Machine-learning estimates, not calculations

crystal, symmetry, system, functional, result
alpha-calcium fluoride, -, In_{Ca}-H_{i} associate, ML-DFT-HSE06, binding energy (positive if they attract) (between neutral defects) 3.66 eV
wurtzite aluminum nitride, P6_3mc, Ga_{Al}-Mn_{Al} associate, ML-DFT-HSE06, binding energy (positive if they attract) (Ga_Al(0) + Mn_Al(+1) → Ga_Al–Mn_Al(+1)) 0.02 eV
monoclinic zirconia, P2_1/c, Cu_{Zr}-Sr_{Zr} associate, ML-predicted DFT-HSE06, binding energy (positive if they attract) (Cu_Zr(0) + Sr_Zr(0) → Cu_Zr–Sr_Zr(0)) 1.39 eV
wurtzite gallium nitride, P6_3mc, H_{i}-Li_{i} associate, surrogate DFT-HSE06, binding energy (positive if they attract) (Fermi level at the valence band's top) -0.23 eV
HfZrO4, Pc, "Cu on Hf's site next to N on O's site, an ordered alloy", surrogate DFT-HSE06, binding energy (positive if they attract) (Cu_Hf(-2) + N_O(+3) → Cu_Hf–N_O(+1)) 2.89 eV
cubic diamond (carbon), -, Te_{C}-H_{i} associate, estimated DFT-HSE06, binding energy (positive if they attract) (Te_C(0) + H_i(0) → Te_C–H_i(0)) 1.81 eV
IGZO, P2/m, "Ga_{Zn}-Na_{Ga} associate, chemically ordered alloy", ML-estimated DFT-HSE06, binding energy (positive if they attract) (Ga_Zn(+1) + Na_Ga(-2) → Ga_Zn–Na_Ga(-1)) 0.83 eV
cubic scandium oxide, -, Be_{Sc}-Nb_{Sc} associate, ML-predicted DFT-HSE06, binding energy (positive if they attract) (Be_Sc(+1) + Nb_Sc(+2) → Be_Sc–Nb_Sc(+3)) 0.04 eV
4H-SiC, P63mc, interstitial Be next to interstitial Na, surrogate DFT-HSE06, binding energy (positive if they attract) (between neutral defects) 0.43 eV
alpha-Al2O3, R-3c, Fe on Al's site next to interstitial Cu, surrogate DFT-HSE06, binding energy (positive if they attract) (Fe_Al(-2) + Cu_i(-1) → Fe_Al–Cu_i(-3)) 0.65 eV
cubic yttrium oxide, Ia-3, Mo_{Y}-Vac_{O} associate, ML-DFT-HSE06, binding energy (positive if they attract) (between neutral defects) 0.84 eV
Si2N2O, Cmc21, interstitial H next to interstitial Li, surrogate DFT-HSE06, binding energy (positive if they attract) (H_i(-1) + Li_i(-1) → H_i–Li_i(-2)) -0.21 eV
rutile SnO2, P42/mnm, As on Sn's site next to Fe on Sn's site, ML-estimated DFT-HSE06, binding energy (positive if they attract) (As_Sn(-1) + Fe_Sn(0) → As_Sn–Fe_Sn(-1)) 0.16 eV
cubic gallium arsenide, -, Cu_{Ga}-F_{As} associate, surrogate DFT-HSE06, binding energy (positive if they attract) (Cu_Ga(-2) + F_As(0) → Cu_Ga–F_As(-2)) 0.82 eV
baddeleyite-type hafnium oxide, -, Br_{O}-Zr_{Hf} associate, surrogate DFT-HSE06, binding energy (positive if they attract) (Br_O(-1) + Zr_Hf(0) → Br_O–Zr_Hf(-1)) 0.35 eV
bixbyite indium oxide, -, Be_{In}-Sr_{In} associate, surrogate DFT-HSE06, binding energy (positive if they attract) (Be_In(-1) + Sr_In(-1) → Be_In–Sr_In(-2)) 0 eV
zincblende Si0.5Ge0.5, -, "Bi_{Si}-In_{Si} associate, chemically ordered alloy", ML-predicted DFT-HSE06, binding energy (positive if they attract) (Fermi level at mid-gap) 0.2 eV
zincblende aluminum arsenide, F-43m, Ni_{Al}-N_{i} associate, ML-DFT-HSE06, binding energy (positive if they attract) (Ni_Al(-1) + N_i(-1) → Ni_Al–N_i(-2)) -0.07 eV
h-boron nitride, -, B_{N}-Cl_{N} associate, ML-predicted DFT-HSE06, binding energy (positive if they attract) (Fermi level at the conduction band's bottom) 0.99 eV
magnesium oxide, Fm-3m, Vac_{Mg}-Cl_{i} associate, ML-estimated DFT-HSE06, binding energy (positive if they attract) (between neutral defects) 5.2 eV
cubic BAs, F-43m, Re on B's site next to interstitial Cu, ML-DFT-HSE06, binding energy (positive if they attract) (between neutral defects) 0.99 eV
hexagonal lanthanum oxide, -, As_{La}-Hf_{La} associate, ML-DFT-HSE06, binding energy (positive if they attract) (As_La(-4) + Hf_La(-1) → As_La–Hf_La(-5)) 0.52 eV
low quartz (silica), -, Be_{Si}-Vac_{O} associate, surrogate DFT-HSE06, binding energy (positive if they attract) (Fermi level at mid-gap) 2.63 eV
alpha-tin monoxide, P4/nmm, H_{i}-Mn_{i} associate, surrogate DFT-HSE06, binding energy (positive if they attract) (H_i(+1) + Mn_i(+1) → H_i–Mn_i(+2)) 0.25 eV